Output of a DFT surrogate for possibly hypothetical materials

* monoclinic Ba2CaAl2P4 [C2/m, #12], lanthanum replacing calcium (LaCa): ML-HSE06 (remark: further charges may be stable) transition level above valence band (+1/0) 0.99 eV
* Rh2Sn/Ge (110) Schottky contact: ML-r2SCAN with HSE06 band edges (remark: this method failed a lab check) electron barrier 0.61 eV
* SnTi2O6 [P-31m], (2-1-12) surface: ML-r²SCAN surface energy 1.16 J/m2
* (001)-oriented tetragonal In3Te2Se surface [I4/mmm, #139]: ML-r2SCAN+rVV10 work function 4.32 eV
* glassy 54.5ZnO·34.6GeO2·4.7Ga2O3·6.3ZrO2: ML-r2SCAN+rVV10 (remark: a learned potential made the glass) Young's modulus 88 GPa
* (100)-oriented orthorhombic Ti2ZnSi3 surface [Amm2, #38]: ML-r²SCAN adsorption energy of OH by r2SCAN -1.29 eV
* Ca2SrZn2Ge2 [R-3m]: ML-r2SCAN+rVV10 bulk modulus 38.2 GPa
* Nb (110)/Bi2O3 (010) interface: ML-r2SCAN+rVV10 with HSE06 band edges electron barrier 1.02 eV
* K0.5Ag0.5NbO3/KTaO3 on SrTiO3(001): an ML model of a dielectric-dependent hybrid+SOC (remark: this method failed a lab check) electron barrier from the first layer into the second 0.57 eV
* amorphous SiO2/HfO2 with an oxide layer of 50% Eu and 50% V: ML-r²SCAN (remark: a learned potential made the glass; this method failed a lab check; the HfO2 is largely crystalline) threshold shift -0.274 V
* glassy 68SnO2·22MgO·10WO3: ML-r²SCAN (remark: a learned potential made the glass) static dielectric constant 14.2
* glassy Ga15In6As43Se36: ML-r2SCAN+rVV10 (remark: a learned potential made the glass) formation energy -0.23 eV/atom
* glassy Ga14Si13Sb15Se58: an ML model of a learned potential density 4.35 g/cm³
* monoclinic Cs6SrCl8 [P2/c, #13]: ML-r2SCAN+rVV10 hole mass 7.5 m_e
* tetragonal Ta8In5Ir5W12 [P4/mmm, #123]: ML-r²SCAN plasma frequency 3.12 eV
* β-Al0.25In0.25Ga1.5O3/β-Al0.75Ga1.25O3 heterojunction, coherently strained to (001)-oriented β-Al0.5Ga1.5O3: an ML model of a dielectric-dependent hybrid+SOC (remark: this method failed a lab check) electron barrier from the first layer into the second 0.68 eV
* amorphous As50Al41Ti9 oxide: ML-r²SCAN (remark: a learned potential made the glass) predicted gap with tail states 3.25 eV
* monoclinic Bi7V24AsO72 [C2, #5], silicon replacing vanadium (Si_V): an ML model of the study of a defect (r2SCAN, against HSE06's band edges, with one trapped carrier's self-interaction removed) (remark: further charges may be stable) defect's formation energy in mid-gap, under the growth that favours it 0.94 eV
* glassy As9Sb30Te61: ML-r2SCAN+rVV10 (remark: a learned potential made the glass) Young's modulus 20.7 GPa
* orthorhombic SrSc2S4 [Pnma, #62]: ML-r²SCAN (remark: without LO-TO splitting) top optical phonon 380 cm-1
* Rb4As2S5 [Cc]: ML-r²SCAN mean electron mass 1.93 m_e
* glassy 26.6B2O3·51.9SrO·21.5CaO: ML-r²SCAN (remark: a learned potential made the glass) static dielectric constant 10.0
* film of cubic RbF (100) on monoclinic Te2O5 (10-1), coincidence cell 2: ML-r2SCAN+rVV10 (remark: this method failed a lab check) work of separation 0.34 J/m²
* Lu5Si3/H-terminated diamond (110) Schottky contact: ML-r²SCAN interface energy 0.61 J/m²